Estimates from a network trained on simulations for known or invented materials (not simulated directly).

- double-layer CuC2NH2Br: ML-r2SCAN+rVV10 (remark: this method failed a lab check) work of separation 0.269 J/m²
- Ba6Sr3Se3S2O4 (space group Pc): ML-hybrid DFT (HSE06) estimated band-gap energy 3.22 eV
- (01-12)-oriented SrLa6Si5Ni6Pt surface (space group R-3): ML-DFT (r2SCAN) work function 2.85 eV
- a-Si0.82Al0.18O1.66N0.16: ML-DFT (r2SCAN) (remark: a learned potential made the glass) estimated Eg including tail states 4.35 eV
- HfO2/In3Pd interface: ML-DFT (r2SCAN) (remark: a learned potential made the glass) rigid work of separation 0.45 J/m²
- magnesium mercury telluride MgHg2Te3 (space group Imm2), antisite Hg on the Te sublattice: ML-r2SCAN+rVV10 with HSE06 band edges (remark: further charges may be stable) (0/1+) thermodynamic transition level above the valence band edge 0.71 eV
- Ru2B3/4H-SiC(0001) contact: ML-r2SCAN with HSE06 band edges (remark: this method failed a lab check) Schottky barrier Φn 1.36 eV
- zinc beryllium selenide ZnBe3Se4 (space group I-42m), As-for-Se substitution: an ML model of the study of a defect (r2SCAN+rVV10, against HSE06's band edges, with one trapped carrier's self-interaction removed) (remark: further charges may be stable) defect formation energy E_f (EF at midgap, most favorable chemical potentials) 0.37 eV
- Li2BiSbS4 (space group P21/m): ML-hybrid DFT (HSE06) estimated band-gap energy 1.80 eV
- Ca12Bi4PN3 (space group Im-3m): ML-r2SCAN+rVV10 hole effective mass 0.259 m₀
- Mg(0001) contact to monolayer PtTe2: ML-r2SCAN+rVV10 unrelaxed W_sep 0.70 J/m²
- amorphous Sr34Sn38Te28: ML-r2SCAN+rVV10 (remark: a learned potential made the glass) mass density (ρ) 5.20 g/cm³
- Pt(111)/PbWO4(101) interface: ML-r2SCAN+rVV10 with HSE06 band edges Schottky barrier Φn 2.75 eV
- Al2O3/AlHf interface: ML-DFT (r2SCAN) (remark: a learned potential made the glass) rigid work of separation 2.22 J/m²
- C9H6Se2OTe2 (space group P-1): ML-r2SCAN+rVV10 me* 1.72 m₀
- BaxCa1−xTiO3 (x = 0.5)/SrxPb1−xSnO3 (x = 0.5) heterojunction (substrate: La0.5Bi0.5GaO3(001)): an ML model of a dielectric-dependent hybrid with spin–orbit coupling (remark: this method failed a lab check) VBO (first layer − the second layer) -0.50 eV
- SrHg(CO3)2 (space group R-3): ML-r2SCANh (remark: without LO-TO splitting) ω_max(Γ) 1425 1/cm
- amorphous 62ZnO–21WO3–17GeO2 (mol%): ML-r2SCAN+rVV10 (remark: a learned potential made the glass) mass density (ρ) 5.72 g/cm³
- KNaGe2O3 (space group R32): ML-DFT (r2SCAN) ε∞ (r2SCAN) 4.05
- P63/mmc C(0001) on I4/m Ga2Te5(100), fit 2: ML-r2SCAN+rVV10 with HSE06 band edges (remark: this method failed a lab check) Schottky barrier Φn 0.27 eV
- barium yttrium sulfide Ba3Y2S6 (space group I4/mmm): ML-DFT (r2SCAN) bulk modulus B0 48.3 GPa
- magnesium ruthenium antimonide MgRuSb (space group F-43m), v_{Sb} migration, path: the easiest: ML-r2SCAN+rVV10 on a learned potential's paths diffusion barrier 1.64 eV
- intermetallic ScMgAg2 (space group Fm-3m): ML-DFT (PBEsol) bulk resistivity at room temperature 13.1 micro-ohm cm
- lithium lead tantalum oxide Li2PbTa2O7 (space group I4/mmm), F-for-O substitution: an ML model of the study of a defect (r2SCAN, against HSE06's band edges) (remark: further charges may be stable) defect formation energy E_f (EF at midgap, most favorable chemical potentials) -0.57 eV
- ordered Rb0.875Na0.125ScO2 (space group P3m1): ML-DFT (r2SCAN) (remark: without LO-TO splitting) ω_max(Γ) 652 1/cm
- ZnBeGe2N4 (space group Pc), Tb-for-Ge substitution: an ML model of the study of a defect (r2SCAN, against HSE06's band edges) (remark: further charges may be stable) defect formation energy E_f (EF at midgap, most favorable chemical potentials) 3.02 eV
- rubidium silver europium fluoride RbAgEu2F8 (space group P2/m): ML-hybrid DFT (HSE06) estimated band-gap energy 2.10 eV
- amorphous S20Ge32Al13Se35: ML-r2SCAN+D3 (remark: a learned potential made the glass) energy of formation (E_form) -0.38 eV per atom
- CuBe2GaS4 (space group I-42m), Ge on S's site: an ML model of the study of a defect (r2SCAN, against HSE06's band edges) (remark: further charges may be stable) defect formation energy E_f (EF at midgap, most favorable chemical potentials) 2.81 eV
- samarium nickel germanide Sm3Ni11Ge7 (space group P2/m): ML-DFT (r2SCAN) bulk resistivity at room temperature 57 micro-ohm cm
- cesium palladium hydride Cs3PdH5 (space group P4/mbm): ML-DFT (r2SCAN) high-frequency relative permittivity 3.18
- P-3m1 BaMg2Sb2(0001) on I-42m Cu2CdSiTe4(001): ML-r2SCAN+rVV10 with HSE06 band edges VBO (film − the substrate) 0.43 eV